Within ML-DFT-r2SCAN, Pt3W/ZrO2 (remark: a learned potential made the glass) is found to have a unrelaxed work of separation of 1.9 J/m². crystalline Nb3HfC4/Al2O3 was studied in ML-DFT-r2SCAN (remark: a learned potential made the glass), where its unrelaxed work of separation equals 1.3 J/m². Within ML-DFT-r2SCAN, crystalline Ta3Lu/Al2O3, interfacial oxygen 2 nm⁻² (remark: a learned potential made the glass) is found to have a unrelaxed work of separation of 3.4 J/m². Within ML-DFT-r2SCAN, crystalline WAlN2 on amorphous SiO2 (remark: a learned potential made the glass) is found to have a unrelaxed work of separation of 1.6 J/m². Within ML-DFT-r2SCAN, largely disordered Al3Ti/HfO2 (remark: a learned potential made the glass) is found to have a unrelaxed work of separation of 2.3 J/m². Within ML-DFT-r2SCAN, crystalline HfCr/HfO2 (remark: a learned potential made the glass) is found to have a unrelaxed work of separation of 4.0 J/m². LuV on amorphous Al2O3 was studied in ML-DFT-r2SCAN (remark: a learned potential made the glass), where its unrelaxed work of separation equals 3.6 J/m². Os3Ir/HfSiO4 was studied in ML-DFT-r2SCAN (remark: a learned potential made the glass), where its unrelaxed work of separation equals 1.1 J/m². Within ML-DFT-r2SCAN, largely disordered BeTa/HfO2 (remark: a learned potential made the glass) is found to have a unrelaxed work of separation of 3.7 J/m². GaCu/Al2O3 was studied in ML-DFT-r2SCAN (remark: a learned potential made the glass), where its unrelaxed work of separation equals 0.7 J/m². Within ML-DFT-r2SCAN, Sb3Ru on amorphous SiO2 (remark: a learned potential made the glass) is found to have a unrelaxed work of separation of 0.0 J/m². BaSi3/Al2O3, interfacial oxygen 4.5 nm⁻² was studied in ML-DFT-r2SCAN (remark: a learned potential made the glass), where its unrelaxed work of separation equals 2.0 J/m². Within ML-DFT-r2SCAN, AuCu on amorphous HfSiO4 (remark: a learned potential made the glass) is found to have a unrelaxed work of separation of 0.5 J/m². crystalline VHfN2/ZrO2, interfacial oxygen 4.5 nm⁻² was studied in ML-DFT-r2SCAN (remark: a learned potential made the glass), where its unrelaxed work of separation equals 4.8 J/m². ReSi/Al2O3, interfacial oxygen 2 nm⁻² was studied in ML-DFT-r2SCAN (remark: a learned potential made the glass), where its unrelaxed work of separation equals 1.9 J/m². BaOs/HfO2, interfacial oxygen 2 nm⁻² was studied in ML-DFT-r2SCAN (remark: a learned potential made the glass), where its unrelaxed work of separation equals 2.3 J/m². Within ML-DFT-r2SCAN, Mo3Cr/SiO2 (remark: a learned potential made the glass) is found to have a unrelaxed work of separation of 1.8 J/m². crystalline Ru3Ni on amorphous ZrO2 was studied in ML-DFT-r2SCAN (remark: a learned potential made the glass), where its unrelaxed work of separation equals 1.6 J/m². Ba3Cu/HfSiO4 was studied in ML-DFT-r2SCAN (remark: a learned potential made the glass), where its unrelaxed work of separation equals 2.5 J/m². Within ML-DFT-r2SCAN, Sb3Ru on amorphous ZrO2 with 7 O/nm² between them (remark: a learned potential made the glass) is found to have a unrelaxed work of separation of 2.0 J/m². crystalline Ti3WN4/Al2O3, interfacial oxygen 4.5 nm⁻² was studied in ML-DFT-r2SCAN (remark: a learned potential made the glass), where its unrelaxed work of separation equals 3.9 J/m². CoZr/ZrO2 was studied in ML-DFT-r2SCAN (remark: a learned potential made the glass), where its unrelaxed work of separation equals 3.7 J/m². Within ML-DFT-r2SCAN, RuTa/ZrO2 (remark: a learned potential made the glass) is found to have a unrelaxed work of separation of 3.3 J/m². Nb3Tl/HfO2 was studied in ML-DFT-r2SCAN (remark: a learned potential made the glass), where its unrelaxed work of separation equals 1.3 J/m². crystalline Ba3AlN4/Al2O3, interfacial oxygen 4.5 nm⁻² was studied in ML-DFT-r2SCAN (remark: a learned potential made the glass), where its unrelaxed work of separation equals 2.5 J/m². MoRh/Al2O3 was studied in ML-DFT-r2SCAN (remark: a learned potential made the glass), where its unrelaxed work of separation equals 1.9 J/m². Within ML-DFT-r2SCAN, CuTa on amorphous Al2O3 (remark: a learned potential made the glass) is found to have a unrelaxed work of separation of 1.5 J/m². Within ML-DFT-r2SCAN, Cd3Ir/ZrO2 (remark: a learned potential made the glass) is found to have a unrelaxed work of separation of 0.7 J/m². Within ML-DFT-r2SCAN, CoLu/ZrO2, interfacial oxygen 2 nm⁻² (remark: a learned potential made the glass) is found to have a unrelaxed work of separation of 4.1 J/m². Mn3Tc/SiO2 was studied in ML-DFT-r2SCAN (remark: a learned potential made the glass), where its unrelaxed work of separation equals 1.3 J/m². Within ML-DFT-r2SCAN, largely disordered Lu/ZrO2, interfacial oxygen 4.5 nm⁻² (remark: a learned potential made the glass) is found to have a unrelaxed work of separation of 5.4 J/m². Within ML-DFT-r2SCAN, Zr3Ag/HfO2, interfacial oxygen 2 nm⁻² (remark: a learned potential made the glass) is found to have a unrelaxed work of separation of 3.5 J/m².